# Approximate values from a learned model for known or invented materials

When Rb2BiSbF8 (No. 4) is calculated with ML-r²SCAN shifted to the HSE06 gap, the direct-transition absorption onset at α = 10 × 10⁴ cm⁻¹ is 5.95 eV.
We ran ML-r²SCAN+rVV10 shifted to the HSE06 gap on RbCaAuSe2 (No. 67) and found that its direct-transition absorption onset at α = 10 × 10⁴ cm⁻¹ is 3.60 eV.
When SmY3Mo4O14 (No. 7) is calculated with ML-r²SCAN+U shifted to the HSE06 gap, the direct-transition absorption onset at α = 10 × 10⁴ cm⁻¹ is 2.02 eV.
When Sr2Ir7O16 (No. 148) is calculated with ML-r²SCAN shifted to the HSE06 gap, the direct-transition absorption onset at α = 10 × 10⁴ cm⁻¹ is 0.73 eV.